Neural-network predictions for materials that may not exist (not calculations):

At the ML-DFT-r2SCAN level, Al8InGaAs5P5 [P-1] shows an elastic shear modulus of 44.9 GPa. According to ML-r2SCAN+rVV10 with HSE06 band edges, the cubic TiRu(111)/orthorhombic Ca3SiO(110) interface (remark: this method failed a lab check) has a Schottky barrier Φn of 0.67 eV. At the ML-DFT-r2SCAN level, Nb11Ni4Cu9 [Cmmm] shows a plasma frequency of 3.09 eV. At the ML-DFT-HSE06 level, BeSi2O5 [Pnma] shows a predicted band gap of 7.50 eV. According to ML-DFT-r2SCAN, Cs3Mg4Ba4Fe4GaF24 [R3m] has an elastic shear modulus of 34.4 GPa. At the ML-r2SCAN+rVV10 with HSE06 band edges level, Cu(111) on top of TiO2-terminated BaTiO3(001) shows a Schottky barrier Φn of 0.00 eV. According to ML-DFT-r2SCAN, Pd3Ga7 [Im-3m] has an elastic shear modulus of 43.4 GPa. According to ML-DFT-r2SCAN, Na2PdF4 [P21/c] has an elastic shear modulus of 18.1 GPa. At the ML-DFT-r2SCAN level, the (101) surface of Te2GaAlSb4 [I-4] shows a surface formation energy of 0.35 J/m². At the ML-DFT-r2SCAN level, the (110) surface of Ni5Sn7 [I4mm] shows a workfunction of 4.45 eV. At the ML-r2SCAN+D3 level, amorphous Te-Ge-Se-Sc (25 at.% Ge, 25 at.% Se and 9 at.% Sc, balance Te) (remark: a learned potential made the glass) shows a formation energy of -0.17 eV atom⁻¹. At the ML-DFT-PBEsol level, a neutral Na monovacancy (V_Na) in Na6LiBa2 [Cmmm] (μ_Na at the Na-rich limit) shows a formation enthalpy of 0.35 eV. According to ML-r2SCAN+U, Ni/Sr site exchange in SrNiAs2O7 [P21/c] (charge: 0) has a formation energy of a close antisite pair of 2.46 eV. At the ML-r2SCAN+U level, MnFe7S16O40 [Pbcn] shows an electron effective mass m* of 24.8 m_0. According to ML-HSE06 + spin-orbit coupling, the interface of AlSb with In0.5Al0.5As0.5Sb0.5 on a (001) InAs0.5P0.5 substrate (remark: this method failed a lab check) has a VBO (AlSb relative to In0.5Al0.5As0.5Sb0.5) of 0.12 eV. According to ML-r2SCAN+U, KCu2F5 [Pnnm] (remark: without LO-TO splitting) has a highest phonon wavenumber at q = 0 (without LO–TO splitting) of 535 cm^-1.